Compound, Symmetry, Case, Functional, Remark, Result
AsBeO4Rb, "P212121, orthorhombic", rubidium-on-beryllium antisite defect, ML-HSE06, further charges may be stable, E_CBM - E(0/−) 4.1 eV
"glassy Mg51Nb49 (at.%, mass density 1.859 g cm⁻³)", -, -, ML-r²SCAN+rVV10, a learned potential made the glass, average nearest-neighbor bond length 2.74 Å
Ca3CdS4, P-43m, -, ML-r2SCAN, -, "maximum harvesting FOM (e31,f)²/(ε_0ε_r) 5.0 GPa"
La2Sn4Ir4Rh, P4/mmm, -, ML-r2SCAN, -, cell volume per atom 21 Å^3/atom